# Estimates from a network trained on simulations for known or invented materials (not calculations)

With ML-r2SCAN+rVV10, we obtain for a-Ga₀.₄₈Ti₀.₃₇Mg₀.₁₅O₁.₆₁ (remark: a learned potential made the glass) a formation energy of -2.67 eV/atom.
With ML-r2SCAN+rVV10, we obtain for amorphous Hf60Si32Zr8 oxide (remark: a learned potential made the glass) a formation energy of -3.45 eV/atom.
With ML-r2SCAN+rVV10, we obtain for a-Ba₀.₄₆Y₀.₂₈Si₀.₂₄B₀.₀₂O₁.₃₉ (remark: a learned potential made the glass) a formation energy of -3.37 eV/atom.
Calculations on Fe₀.₆₅Si₀.₂₂B₀.₁₃ metallic glass with ML-r²SCAN (remark: a learned potential made the glass) yield a formation energy of -0.06 eV/atom.
With ML-r2SCAN+rVV10, we obtain for amorphous Ti62Hf31Al7 oxide (remark: a learned potential made the glass) a formation energy of -3.43 eV/atom.
Calculations on a-Ti₀.₆₆Zr₀.₃₄Ox with ML-r2SCAN+rVV10 (remark: a learned potential made the glass) yield a formation energy of -3.43 eV/atom.
Calculations on amorphous silicon zinc oxynitride (Si₀.₈₄Zn₀.₁₆O₀.₅₆₆N₀.₈₄₉) with ML-r2SCAN+rVV10 (remark: a learned potential made the glass) yield a formation energy of -1.63 eV/atom.
Calculations on a-Zn₀.₂₈Ga₀.₂₇In₀.₂₄Hf₀.₂₁O₁.₄₇ with ML-r2SCAN+rVV10 (remark: a learned potential made the glass) yield a formation energy of -2.26 eV/atom.
With ML-r2SCAN+rVV10, we obtain for amorphous Ga63Bi37 oxide (remark: a learned potential made the glass) a formation energy of -1.73 eV/atom.
With ML-r2SCAN+rVV10, we obtain for a-Al₀.₄₁Si₀.₂₉B₀.₁₅P₀.₁₅O₁.₇₉ (remark: a learned potential made the glass) a formation energy of -2.89 eV/atom.
Calculations on amorphous Si79Ni21 oxynitride with 53% N with ML-r2SCAN+rVV10 (remark: a learned potential made the glass) yield a formation energy of -1.72 eV/atom.
Calculations on a-S₀.₆₅Ge₀.₂₆Mo₀.₀₉ with ML-r2SCAN+rVV10 (remark: a learned potential made the glass) yield a formation energy of -0.34 eV/atom.